Machine-learning estimates, not calculations

Within ML-estimated r²SCAN+rVV10, SiO2 (110) (I-42d)/Ge2As2Te5 (0001) is found to have a work of separation of 0.61 J/m^2. Fe (111)/BeTe (111)B was studied in ML-estimated r²SCAN+rVV10 (remark: this method failed a lab check: work of separation), where its work of separation equals 1.74 J/m^2. Within ML-estimated r²SCAN+rVV10, RuB2 (100)/MgAu (110) is found to have a work of separation of 2.56 J/m^2. Within ML-estimated r²SCAN+rVV10, a Mg (0001) coating on Ta-ended Ta2N (0001) (ε-Fe2N type) (remark: this method has passed no lab check, and failed one on pairs that react) is found to have a work of separation of 3.09 J/m^2. Within ML-estimated r²SCAN+rVV10, Ti3AlC2 (0001)/Mo2GaC (0001) is found to have a work of separation of 5.74 J/m^2. Within ML-estimated r²SCAN+rVV10, HfH2 (112)/Co2Si (100) is found to have a work of separation of 4.28 J/m^2. Cs (110)/Sc2S3 (001) was studied in ML-estimated r²SCAN+rVV10 (remark: this method failed a lab check: work of separation), where its work of separation equals 0.74 J/m^2. TiB2 (10-12)/AcOCl (001) was studied in ML-estimated r²SCAN+rVV10 (remark: this method failed a lab check: work of separation), where its work of separation equals 0.74 J/m^2.